K0.5Na0.5NbO3/NaTaO3 heterojunction grown on NaTaO3(001) by an ML model of a dielectric-dependent hybrid+SOC (remark: this method failed a lab check) → Ev(first layer) - Ev(second layer) 0.39 eV